ML estimates

We ran ML-HSE06+SOC on the In0.5Ga0.5As/In0.25Al0.75As heterojunction on GaAs(001) (remark: this method failed a lab check) and found that its conduction band lineup (In0.25Al0.75As measured from In0.5Ga0.5As) is 0.6 eV.
We ran ML-DFT (r2SCAN) on a stack with a mixed oxide of tin (75%) and tantalum (25%) between amorphous SiO2 and amorphous HfO2 (remark: a learned potential made the glass; this method failed a lab check; the HfO2 is largely crystalline) and found that its V_th shift is -0.09 V.
When IIrKO6 [C2/m, #12] is calculated with ML-DFT (r2SCAN), the effective mass of electrons is 8 m_0.
When BaIrRhSi2 [Pmma, #51] is calculated with ML-DFT (r2SCAN), the predicted band gap is 0.0 eV.
When neutral V_Sb in Hf2Sb3Sc3 [P3112, #151] (in the antimony-rich limit) is calculated with ML-r²SCAN+rVV10, the energy of formation is 4.2 eV.
When a-GaSrSe (atomic ratio Ga:Sr:Se = 50:23:27) is calculated with ML-r²SCAN+rVV10 (remark: a learned potential made the glass), the energy of formation from the elements is -0.8 eV/atom.
We ran ML-r²SCAN+rVV10 with HSE06 band edges on orthorhombic Ru2Si(001)/trigonal TiTe2(0001) (remark: this method failed a lab check) and found that its barrier height Φ_Bn is 0.2 eV.
We ran ML-r²SCAN+rVV10 on monolayer PbI2 on Sn(101) and found that its work of separation without relaxation is 0.2 J/m².